Learned estimates of DFT results for real and hypothetical materials (not simulated directly).

We ran ML-r²SCAN+rVV10 on the (110) face of Zr3O in I-4, no. 82 and found that its surface energy γ is 2.0 J m-2.
We ran ML-DFT (r2SCAN) on Sn2CuPdSr in I-4m2, no. 119 and found that its E_f is -0.5 eV/atom.
We ran ML-DFT (r2SCAN) on VZn6B2PO14 in Cm and found that its static dielectric constant κ is 9.
When a-Fe55Hf15P30 (at.%) is calculated with ML-DFT (r2SCAN) (remark: a learned potential made the glass), the formation energy per atom (E_form) is -0.4 eV/atom.
We ran ML-DFT (r2SCAN) on crystalline V3Hf on an a-HfO2 substrate, with 4.5 O/nm² at the interface (remark: a learned potential made the glass; this method failed a lab check) and found that its effective workfunction Φ_eff is 3.6 eV.
We ran ML-r²SCAN+rVV10 on amorphous Zr62Bi38 oxide (remark: a learned potential made the glass) and found that its gravimetric density is 6.8 g/cm³.
When AgPdS2O8 in P-1, no. 2 is calculated with ML-hybrid DFT (HSE06), the predicted bandgap energy is 1.2 eV.
We ran ML-r²SCAN+rVV10 on melt-quenched amorphous B79H21 (1.469 g/cc) (remark: a learned potential made the glass) and found that its elastic modulus is 96 GPa.